Estimated by a model fitted to DFT

1. Fm-3m HoTe(100) on I4/mmm Ba2ZnN2(001): ML-predicted r2SCAN+rVV10 (remark: this method failed a lab check: work of separation) interface separation energy 1.28 J/m2
2. Fm-3m VN(100) on Fm-3m BaS(100): ML-predicted r2SCAN+rVV10 (remark: this method failed a lab check: work of separation) interface separation energy 0.66 J/m2
3. SiO2(001) (I-42d) on monoclinic ScTaO4(010): ML-predicted r2SCAN+rVV10 interface separation energy 2.42 J/m2
4. rhombohedral MoB2(01-12) on monoclinic NbSb2(20-1): ML-predicted r2SCAN+rVV10 interface separation energy 2.14 J/m2
5. hcp Er(0001) on body-centered cubic Ta(111): ML-predicted r2SCAN+rVV10 interface separation energy 3.46 J/m2
6. hexagonal CaP(10-10) on zinc-blende AgI(110): ML-predicted r2SCAN+rVV10 interface separation energy 1.08 J/m2
7. tetragonal ZrSiSe(001) on orthorhombic Y3TaO7(100): ML-predicted r2SCAN+rVV10 (remark: this method failed a lab check: work of separation) interface separation energy 0.42 J/m2
8. Fm-3m LaMg3(111) on P63/mmc Ru(10-11): ML-predicted r2SCAN+rVV10 interface separation energy 3.37 J/m2